Formula & Theory & Remark & n-type Schottky barrier [eV] \\
\hline
RhSn$_{2}$/ZnTe(001) & ML-r²SCAN with HSE06 band edges & this method failed a lab check & 1.27 \\
Ni$_{2}$P/Si(110), with segregated Mo & ML-r²SCAN with HSE06 band edges & this method failed a lab check & 0.50 \\
ZrZn on Ge(111) & ML-r²SCAN with HSE06 band edges & this method failed a lab check & 0.48 \\
TaIr/AlGaN$_{2}$(000-1) & ML-r²SCAN with HSE06 band edges & this method failed a lab check & 1.67 \\
Ru$_{2}$Si/ZnO(0001) & ML-r²SCAN with HSE06 band edges & this method failed a lab check & -0.52 \\
VB on SiGe(001) & ML-r²SCAN with HSE06 band edges & this method failed a lab check & 0.68 \\
ZrPt$_{3}$/β-Ga$_{2}$O$_{3}$(001) & ML-r²SCAN with HSE06 band edges & this method failed a lab check & 0.40 \\
LaSi$_{2}$/AlN(000-1) & ML-r²SCAN with HSE06 band edges & this method failed a lab check & 2.59 \\
Ir$_{2}$Si/Ge(111) & ML-r²SCAN with HSE06 band edges & this method failed a lab check & 0.71 \\
Rh$_{3}$Te$_{2}$/Ge(110) & ML-r²SCAN with HSE06 band edges & this method failed a lab check & 0.67 \\
Sc5Si3 on AlGaSb2(110) & ML-r²SCAN with HSE06 band edges & this method failed a lab check & 0.30 \\
AuZn/AlN(10-10) & ML-r²SCAN with HSE06 band edges & this method failed a lab check & 2.93 \\
TiIr$_{3}$/GaAs(001) & ML-r²SCAN with HSE06 band edges & this method failed a lab check & 0.60 \\
ZrNi3 on AlN(0001) & ML-r²SCAN with HSE06 band edges & this method failed a lab check & 3.01 \\
IrGe/AlN(0001) & ML-r²SCAN with HSE06 band edges & this method failed a lab check & 3.03 \\
NbAu$_{2}$/Si(110) & ML-r²SCAN with HSE06 band edges & this method failed a lab check & 0.57 \\